| compound | symmetry | method | shear modulus [GPa] |
|---|---|---|---|
| Ta3AlB4 | No. 47 | ML-r2SCAN meta-GGA | 175 |
| SeN9 | No. 14 | ML-r2SCAN meta-GGA | 5 |